A fitted model's guesses (not calculations).

ML-r2SCAN with HSE06 band edges gives a Li-site vacancy in Li₇N₂At [No. 160] (under the most favorable growth conditions for the defect) (remark: further charges may be stable) a formation energy for EF in the middle of the band gap of 0.9 eV.
ML-r2SCAN+rVV10 with HSE06 band edges gives a W atom occupying an Ag lattice site in Ag₂MoS₄ [No. 111] (under the most favorable growth conditions for the defect) (remark: further charges may be stable) a formation energy for EF in the middle of the band gap of 4.3 eV.
ML-r2SCAN+rVV10 with HSE06 band edges predicts that an interstitial H atom in Ba₅SnTe₆ [No. 12] (under the most favorable growth conditions for the defect) (remark: further charges may be stable) has a formation energy for EF in the middle of the band gap of 1.7 eV.
ML-r2SCAN+rVV10 with HSE06 band edges predicts that a Se-on-Mg antisite defect in Mg₃Se₂Te [No. 9] (under the most favorable growth conditions for the defect) (remark: further charges may be stable) has a formation energy for EF in the middle of the band gap of 2.5 eV.
ML-r2SCAN with HSE06 band edges gives a native Sc interstitial in rhombohedral scandium fluoride [No. 167] (under the most favorable growth conditions for the defect) (remark: further charges may be stable) a formation energy for EF in the middle of the band gap of -2.7 eV.
ML-r2SCAN with HSE06 band edges predicts that a Zr atom occupying a Hf lattice site in Er₂HfS₅ [No. 62] (under the most favorable growth conditions for the defect) (remark: further charges may be stable) has a formation energy for EF in the middle of the band gap of 0.1 eV.
ML-r2SCAN+rVV10 with HSE06 band edges gives interstitial Cl in Bi2O2Se [C2/c] (in the growth that favours it most) (remark: further charges may be stable) a formation energy for EF in the middle of the band gap of 1.9 eV.
an ML model of the study of a defect (r2SCAN, against HSE06's band edges) predicts that interstitial B in Ga4GeO8 [C2/m] (remark: further charges may be stable) has a ΔHf of the defect at EF = E_VBM + Eg/2 in its most favorable growth limit of 0.4 eV.